# ML estimates for materials that may not exist (not simulated directly)

RuSb2 (110) contacted by VN (100) | ML-r2SCAN+rVV10 with HSE06 band edges (remark: this method failed a lab check) | electron barrier: -0.08 eV
Fm-3m Pt(100) on Pbam PbZrO3(011) | ML-r2SCAN+rVV10 with HSE06 band edges (remark: this method failed a lab check) | electron barrier: 2.02 eV